Rough figures, taken from calculations and perturbed at random.

We consider the As-on-N substitutional defect at the interface of Al0.25Ga0.75N on (0001)-oriented GaN (0.71×10¹⁴/cm²), for which the approximate r²SCAN impurity segregation energy (interface minus bulk Al0.25Ga0.75N) is about -0.32 eV.
What does approximate r²SCAN give for the ΔE_seg (bulk Ge → interface) of Li as an interstitial at the interface of Ge on Si(001) (0.84×10¹⁴ per cm²)? -0.1 eV.
The energy of the lowest-lying structure found with net charge 0 and pair distance 5.45 Å, referenced to the closest pair that approximate r²SCAN assigns to As on Si's site next to Ga on Si's site in diamond cubic Si (Fd-3m) is about 0.5 eV.
Evaluating the E(1+/0) - E_VBM for Al(Hf)-Y(Hf) in ferroelectric orthorhombic HfO2 (remark: the host may rearrange around Al_Hf–Y_Hf(+1)) with approximate HSE gives 0.26 eV.
In the case of substitutional Ga on Si site 2 (1 Ti and 4 Si neighbors) in layer 2 of the a-Ti0.50Si0.50/Si interface (sample 7), the electron Schottky barrier shift Δφ_Bn from approximate r2SCAN (VASP, unrelaxed) is about 0.24 eV.
[approximate HSE] The ΔE_seg (bulk Si → interface) for F as an interstitial at the interface of Si on Si0.75Ge0.25(001) (1.66×10¹⁴ per cm²) (remark: the alloy is an ordered stand-in) is about -0.05 eV.
If you need the E(1−/2−) - E_VBM for B(N)-Be(B) in h-BN, approximate HSE gives about 3.94 eV.
In this work, the dopant segregation energy referenced to the bulk for Ga for Si in plane 1 (site 1, with 3 Ti and 3 Si as neighbours) at a contact of amorphous Ti0.50Si0.50 on Si, sample 11 at the approximate HSE06+SOC level is about -1.31 eV.
For Ga(Si)-V(C) in 4H-SiC (P63mc), the E_b (positive means attraction) for neutral defects expected from approximate HSE is about 3.03 eV.
Applied to Hf dissolved in Ru at 550 K, approximate r²SCAN gives the free energy of grain boundary segregation as -0.47 eV.
